Approximate values: calculated results with some random noise added.

The approximate DFT (r2SCAN) result for the binding energy (Hf_Al⁺¹ + V_Al⁻² → (Hf_Al-V_Al)⁻¹, energy cost of separating the pair) of Hf on Al's site next to a vacancy of Al in θ-Al2O3 (C2/m) is about 1.0 eV.
Result for P on In's site next to Zn on In's site in zinc-blende InP (F-43m), approximate hybrid DFT (HSE06) level, Ec − ε(0/+1): about 0.3 eV.
For reference, the approximate hybrid DFT (HSE06) Ec − ε(-1/0) for the Cl_O-N_O associate in cuprite cuprous oxide (remark: Cl_O–N_O(-1) has rearranged away from the named sites; Cl_O–N_O can rearrange into a lower defect) is 0.23 eV.
Density functional theory with approximate r2SCAN (VASP, on a learned potential's structure, coarse mesh) puts the grain boundary segregation energy per defect for the Ir Σ11(113) grain boundary with H at interstitial sites 1 and 2 and P substituted at the tight site at about -0.55 eV.
Evaluating the conduction-band edge of In0.4375Ga0.5625As0.125Sb0.875 above that of GaSb for the GaSb/In0.4375Ga0.5625As0.125Sb0.875 heterojunction, strained to GaSb (110) with approximate HSE06 with spin–orbit coupling gives about 0.16 eV.
Q: What is the approximate r2SCAN with hybrid band edges valence-band edge of Ge above that of Ga0.7Al0.3O1.5 for an amorphous Ga0.7Al0.3O1.5/Ge gate stack (remark: a learned potential made the glass; this method failed its lab check)? A: 4.20 eV.
Method: approximate r2SCAN+rVV10 with HSE06 band edges; property: valence-band edge of RbLaO2 above that of Li2S; structure: R-3m RbLaO2(10-14) on Fm-3m Li2S(110); value: -1.3 eV.
In the case of a V3B2 contact to 6H-SiC(000-1) (remark: this method failed its lab check), the ΦBn from approximate r2SCAN with HSE06 band edges is 0.59 eV.
